crystal & space group & system & functional & ionization potential [eV] \\
\hline
Y3O3TeCl & R3m & (10-14) surface, from the bulk band edges & ML-r²SCAN+U & 4.01 \\
Ag$_3$InF$_6$ (001) & P2$_1$/c, #14 & from the bulk band edges & ML-hybrid DFT (HSE06) & 7.85 \\